ML-r²SCAN gives Tb4S3O3 [Ia-3] a total (electronic + ionic) dielectric constant of 14.
ML-r²SCAN predicts that the (001) surface of Ti3Zn2 [I4/mmm] has a surface energy of 1.8 J/m^2.
an ML model of a learned potential predicts that a-SiTaTiOxNy (Si:Ta:Ti = 73:19:8, O:N = 65:35) has a density ρ of 3.8 g/cm³.
ML-r²SCAN predicts that a (0001)-oriented Ti₇Hf₂N₁₀ surface [R3̄m] has a surface energy of 0.6 J/m^2.
ML-r²SCAN+rVV10 predicts that LuSi3Ag4Se7S2 [P1] has a G of 13 GPa.
ML-r²SCAN predicts that a (110)-oriented TaC₂Mo surface [Immm] has a surface energy of 1.6 J/m^2.
ML-r²SCAN predicts that La solute in Ru at 700 K has a Gibbs free energy of grain boundary segregation of -1.6 eV.
ML-r²SCAN+rVV10 gives molybdenum disilicide (110) (I4/mmm) on a KErTe₂(101̄4) (R3̄m) substrate (remark: this method failed a lab check) a W_sep of 1.0 J/m^2.